* Ti13V2Fe6B3 (P4/nmm), neutral B vacancy, B-rich: ML-r2SCAN ΔEf 2.15 eV
* orthorhombic ZrSr6Se8 (Pmm2), neutral Se vacancy, Se-rich: ML-HSE06+D3 ΔEf 4.49 eV
* Y4Cu3O10 (P-6), neutral Cu vacancy, Cu-rich: ML-r²SCAN+U ΔEf 2.58 eV
* cubic MoKO3 (Pm-3m), neutral O vacancy, O-rich: ML-r2SCAN ΔEf 5.48 eV
* GdBi2O4Br (P4/mmm), neutral O vacancy, O-rich: ML-r2SCAN ΔEf 3.99 eV
* orthorhombic Rh4RuNi (Pmmm), neutral Rh vacancy, Rh-rich: ML-r2SCAN ΔEf 1.79 eV
* triclinic VAlO4 (P-1), neutral vanadium vacancy, V-rich: ML-r2SCAN ΔEf 12.41 eV
* In6MoO12 (R-3), neutral Mo vacancy, Mo-rich: ML-r2SCAN ΔEf 13.88 eV
* Mg3Mo2O9 (P21/m), neutral Mg vacancy, Mg-rich: ML-r2SCAN ΔEf 9.34 eV
* S (P21212), neutral S vacancy, S-rich: ML-r2SCAN ΔEf 0.73 eV
* trigonal CeTi2C3 (P-3m1), neutral C vacancy, C-rich: ML-r2SCAN ΔEf -0.06 eV
* orthorhombic AlAuCd2S4 (Fmm2), neutral S vacancy, S-rich: ML-r²SCAN+rVV10 ΔEf 2.42 eV
* tetragonal Pd9CrSc2 (P4/mmm), neutral Sc vacancy, Sc-rich: ML-r2SCAN ΔEf 4.59 eV
* orthorhombic Ga2Ca5Sb2N8 (Pbcn), neutral N vacancy, N-rich: ML-r2SCAN ΔEf 1.35 eV
* Sc20Mo4N23 (P4/mmm), neutral N vacancy, N-rich: ML-r2SCAN ΔEf 1.41 eV
* NaMg2GaTe4 (Pmn21), neutral Mg vacancy, Mg-rich: ML-r²SCAN+rVV10 ΔEf 4.03 eV